Estimates, from a fitted model

Columns: ML-estimated resistivity [μΩ cm]; ML-estimated energy of formation [eV/atom]; ML-estimated volume per atom [Å³]; ML-estimated Debye θ [K]
IrRe2Si = 74 -0.31 13.82 324
Tb0.54Dy0.46 = 114 -0.06 31.6 167
Mg2Si2GeIr5 = 42.3 -0.64 13.99 326
La₃Ni₂B₁.₉I₀.₁N₂.₉₂ = 74 -1.2 14.61 318
Nb₀.₃Ni₀.₇ = 20.0 -0.28 12.81 404
RbRh₂Se₂ = 180 -0.61 22.3 190
InTa₂C = 31.0 -0.44 15.39 344
ErYSbP = 54 -1.5 25.4 297
Sr3N = 27.0 -0.51 36.8 158
Ni₂PrSi₂O = 66 -1.3 14.54 417
PdP = 54 -0.49 15.45 295
Co₃C₂ = 66 0.12 8.77 529
Ag₉Sr₃Eu₂As₇ = 115 -0.62 22.3 201
Co₁₆Ti₆Si₇ = 176 -0.63 11.88 513
CaAl₄P₂Au = 60 -0.65 19.47 354
Ti2RuPdGa2 = 91 -0.65 15.08 343